Estimated by a model fitted to DFT

A15 Nb3Au(111) on top of fluorite-type DyH2(111)
functional: estimated r2SCAN+rVV10
separation work: 2.51 J/m²

P4/mmm NbRu(101) on Pnma BaCu2Se2(001)
functional: estimated r2SCAN+rVV10
remark: this method failed a lab check: work of separation
separation work: 2.68 J/m²

L21 Co2FeSi(111) on top of cubic GaP(111)B
functional: estimated r2SCAN+rVV10
remark: this method failed a lab check: work of separation
separation work: 3.9 J/m²

AlB2-type ThNi2(0001) on top of orthorhombic Mo2C(010)
functional: estimated r2SCAN+rVV10
separation work: 4.73 J/m²

P21/c NdSe2(100) on I41/amd TaBO4(110)
functional: estimated r2SCAN+rVV10
separation work: 0.7 J/m²

α-Ta(110) on top of tetragonal InGaSb2(001) [zincblende (100)]
functional: estimated r2SCAN+rVV10
remark: this method failed a lab check: work of separation
separation work: 2.57 J/m²

Fm-3m NaI(100) on I4/mmm Cs2HgO2(001)
functional: estimated r2SCAN+rVV10
separation work: 0.21 J/m²

A15 Nb3Au(110) on top of cubic KCl(110)
functional: estimated r2SCAN+rVV10
remark: this method failed a lab check: work of separation
separation work: 0.69 J/m²

NaCl-type NdTe(100) on top of B2 TiRe(110)
functional: estimated r2SCAN+rVV10
separation work: 2.49 J/m²

cubic Fe3O4(111) on top of cubic Ge(110)
functional: estimated r2SCAN+rVV10
remark: this method failed a lab check: work of separation
separation work: 1.31 J/m²

rhombohedral NiS(11-20) on top of tetragonal ZnCN2(110)
functional: estimated r2SCAN+rVV10
remark: this method failed a lab check: work of separation
separation work: 0.43 J/m²

Pnma MoGe2(001) on Pbcn W2C(101)
functional: estimated r2SCAN+rVV10
separation work: 4.54 J/m²

Y(0001) on TaC(001) (rock salt structure)
functional: estimated r2SCAN+rVV10
remark: this method has passed no lab check, and failed one on pairs that react
ideal work of separation (W_sep): 2.91 J/m²

cubic LuMg(100) on top of rhombohedral CaCN2(11-20)
functional: estimated r2SCAN+rVV10
remark: this method failed a lab check: work of separation
separation work: 1.05 J/m²

fcc Au(111) on top of face-centered cubic Ag(110)
functional: estimated r2SCAN+rVV10
separation work: 2.15 J/m²

bcc V(110) on top of hexagonal NiSb(10-11)
functional: estimated r2SCAN+rVV10
separation work: 3.68 J/m²

R-3m NaN3(11-20) on Pnma SrZnO2(001)
functional: estimated r2SCAN+rVV10
separation work: 0.96 J/m²

fcc Cu(100) on top of perovskite GdGaO3(100)
functional: estimated r2SCAN+rVV10
remark: this method failed a lab check: work of separation
separation work: 1.35 J/m²

cubic YMg(110) on top of monoclinic Ni3Sn4(001)
functional: estimated r2SCAN+rVV10
separation work: 2.45 J/m²

orthorhombic PtSi(100) on top of hexagonal Sr(0001)
functional: estimated r2SCAN+rVV10
separation work: 2.6 J/m²

tetragonal InGaP2(112) [zincblende (110)] on top of cubic BP(110)
functional: estimated r2SCAN+rVV10
separation work: 1.71 J/m²

Pm-3m CuAu3(111) on R-3m Bi(01-12)
functional: estimated r2SCAN+rVV10
separation work: 1.31 J/m²

body-centered tetragonal In(110) on top of α-Al(110)
functional: estimated r2SCAN+rVV10
separation work: 1.21 J/m²

rhombohedral Sb(0001) on top of rhombohedral Ti5Al2C3(0001)
functional: estimated r2SCAN+rVV10
separation work: 2.14 J/m²

hexagonal ZrB2(10-11) on top of trigonal CdAs2O6(10-10)
functional: estimated r2SCAN+rVV10
remark: this method failed a lab check: work of separation
separation work: 3.97 J/m²

rock-salt GdSb(100) on top of tetragonal Nb4N5(100)
functional: estimated r2SCAN+rVV10
separation work: 1.83 J/m²

tetragonal Sr3Ti2O7(001) on top of cubic LiCl(100)
functional: estimated r2SCAN+rVV10
separation work: 0.52 J/m²

tetragonal Hf3Ge2(100) on top of rhombohedral PdCoO2(0001)
functional: estimated r2SCAN+rVV10
separation work: 5.17 J/m²

film of Os(0001) on ZnO(11−20)
functional: estimated r2SCAN+rVV10
remark: this method failed a lab check: a work of adhesion's change between two substrates
ideal work of separation (W_sep): 1.89 J/m²

tetragonal TaP(001) on top of CaFe2O4-type SrY2O4(001)
functional: estimated r2SCAN+rVV10
remark: this method failed a lab check: work of separation
separation work: 2.49 J/m²

orthorhombic CaAg(001) on top of cubic BaNbO3(100)
functional: estimated r2SCAN+rVV10
separation work: 1.57 J/m²

Ca(001) on SiO2(101) (α-cristobalite structure)
functional: estimated r2SCAN+rVV10
remark: this method failed a lab check: a work of adhesion's change between two substrates
ideal work of separation (W_sep): 0.56 J/m²